Estimated by a model fitted to DFT

We ran ML-predicted HSE06 on substitutional Ga on the Si site as a nearest neighbour of a single Be interstitial in 4H-SiC (remark: shallow levels aren't counted) and found that its ε(+1/-1) referenced to the valence band edge is 2.68 eV.
When a complex of C at a site normally held by O and the W-on-Zr substitution at nearest-neighbour separation in monoclinic ZrO2 in P21/c is calculated with estimated HSE06, the pair binding energy (C_O(-2) + W_Zr(+2) → C_O–W_Zr(0)) is 2.79 eV.
When an interstitial Co atom adjacent to Sb on the Si sublattice in SiGe, ordered as zinc blende (the real alloy is random) is calculated with ML-HSE06, the binding energy (positive if they attract) (between neutral defects) is 0.19 eV.
We ran ML-predicted HSE06 on the Sb_Sn-Mn_i complex in romarchite (SnO) and found that its pair binding energy at total charge +3 is -0.44 eV.
We ran estimated HSE06 on the nearest-neighbour pair of the B_Zr substitutional defect and the Si monovacancy in zircon, ZrSiO4 and found that its binding energy associated with B_Zr(0) + v_Si(0) → B_Zr–v_Si(0) is 1.5 eV.
When the Be_C-Pt_C complex in diamond is calculated with ML-HSE06 (remark: shallow levels aren't counted), the ε(0/-1) − E_V is 3.05 eV.
We ran surrogate HSE06 on a complex of the Ni interstitial and an interstitial H atom at nearest-neighbour separation in hexagonal La2O3 and found that its energy gain upon H_i(-1) + Ni_i(-2) → H_i–Ni_i(-3) is 0.1 eV.
We ran surrogate HSE06 on a nearest-neighbor pair of a P_N substitution and As in place of one B atom in h-BN in P63/mmc (remark: shallow levels aren't counted) and found that its ε(+1/0) − E_V is 2.47 eV.
When a sodium atom occupying an indium site paired with titanium at an indium site in bixbyite In2O3 is calculated with surrogate HSE06, the charge-conserving binding energy for Na_In(0) + Ti_In(+1) → Na_In–Ti_In(+1) is 0.45 eV.
We ran ML-predicted r2SCAN on Fe migration by the interstitial mechanism in HfO2 in P21/c (monoclinic, charge +2) and found that its long-range migration barrier is 3.41 eV.
We ran estimated HSE06 on a complex of Li occupying one Hf site and the In-on-Zr substitution at nearest-neighbour separation in HfZrO4 in Pc (an ordered alloy) and found that its binding energy (positive if they attract) (In_Zr(0) + Li_Hf(0) → In_Zr–Li_Hf(0)) is 1.03 eV.
We ran ML-HSE06 on a nearest-neighbor pair of oxygen on the gallium site and iron at an indium site in InGaZnO4 in P2/m (an ordered alloy) and found that its energy lowering upon pairing, Fe_In(0) + O_Ga(+1) → Fe_In–O_Ga(+1) is 0.16 eV.
When S substituting for O as a nearest neighbour of Y substituting for Si in α-quartz SiO2 is calculated with estimated HSE06, the binding energy (positive if they attract) (between neutral defects) is 2.06 eV.
We ran estimated r2SCAN on interstitial germanium diffusion in BAs in F-43m (zinc-blende, charge -2) and found that its migration energy is 1.7 eV.
When the nearest-neighbour pair of one Nb atom in place of a host Si atom and the Ge_Si substitutional defect in Si2N2O in Cmc21 is calculated with ML-HSE06, the energy gain upon Ge_Si(0) + Nb_Si(0) → Ge_Si–Nb_Si(0) is 0.12 eV.
When Zn on the Y sublattice immediately neighbouring Si at a site normally held by Y in bixbyite Y2O3 is calculated with ML-predicted HSE06 (remark: shallow levels aren't counted), the position of the +1/0 level above the VBM is 1.2 eV.
We ran ML-predicted HSE06 on scandium substituting for calcium beside carbon at a fluorine site in fluorite CaF2 and found that its defect-pair binding energy for C_F(+3) + Sc_Ca(+1) → C_F–Sc_Ca(+4) is -0.64 eV.
We ran ML-HSE06 on Cl on interstitial sites with charge +1 in WS2 (bulk 2H) and found that its migration enthalpy is 0.66 eV.
When a Be_Al substitution next to Zn replacing an Al atom in alpha-Al2O3 in R-3c is calculated with surrogate HSE06, the binding energy evaluated at the valence band's top is -0.23 eV.
When the B_Al-N_Al pair in wurtzite AlN is calculated with estimated HSE06, the defect-pair binding energy for B_Al(0) + N_Al(0) → B_Al–N_Al(0) is 0.87 eV.
When the 1NN complex of a single Zn atom replacing Ga with the K-on-Ga substitution in 3C-GaP is calculated with ML-HSE06 (remark: shallow levels aren't counted), the -1/-2 transition level relative to the CBM (downward) is 1.27 eV.
We ran ML-predicted HSE06 on the nearest-neighbour pair of the Zn_Ge substitutional defect and the V_Ge defect in germanium and found that its reaction energy gain for Zn_Ge(-2) + v_Ge(-1) → Zn_Ge–v_Ge(-3) is 0.52 eV.
When the interstitial Bi atom carrying total charge +1 in Y3Al5O12 (garnet) is calculated with surrogate r2SCAN, the migration energy is 0.98 eV.
We ran ML-predicted HSE06 on an extra, interstitial K atom beside a F atom occupying a P site in zinc-blende InP (remark: shallow levels aren't counted) and found that its transition level for +3/+1 relative to the VBM is 0.53 eV.
We ran ML-estimated DFT-HSE06 on the complex formed by the vanadium interstitial and Na incorporated on the Ga sublattice in CuAu-I ordered In0.5Ga0.5As (ordered alloy phase) and found that its binding energy (positive if they attract) (Na_Ga(-1) + vanadium_i(+2) → Na_Ga–vanadium_i(+1)) is 1.92 eV.
We ran ML-HSE06 on Fe replacing a Zn atom next to substitutional Li on the Zn sublattice in zinc-blende ZnSe in F-43m and found that its binding energy (positive if they attract) (between neutral defects) is 0.71 eV.
When substitutional Re on the Ga site paired with O at a site normally held by N at nearest-neighbour distance in wurtzite GaN is calculated with surrogate HSE06 (remark: shallow levels aren't counted), the thermodynamic +3/+2 level above the valence band is 0.71 eV.
When Mg on Ga's site next to P on Ga's site in zinc-blende GaAs in F-43m is calculated with ML-predicted HSE06 (remark: shallow levels aren't counted), the depth of the +1/0 level below the CBM is 0.25 eV.
We ran ML-predicted HSE06 on an interstitial Na atom with an extra H atom between lattice sites as its nearest neighbour in diamond cubic Si in Fd-3m (remark: shallow levels aren't counted) and found that its position of the +2/0 level above the VBM is 0.14 eV.
When Ca on Sr's site next to Mo on Ti's site in tetragonal SrTiO3 is calculated with estimated HSE06, the binding energy of the +2 complex is -0.05 eV.
When the +1 state of H_int in ZnTe in F-43m (zinc-blende) is calculated with ML-predicted r2SCAN, the activation energy for migration is 0.51 eV.
We ran ML-HSE06 on Mn on Ce's site next to interstitial Ce in fluorite CeO2 and found that its defect-pair binding energy for Mn_Ce(-2) + Ce_i(+3) → Mn_Ce–Ce_i(+1) is 2.26 eV.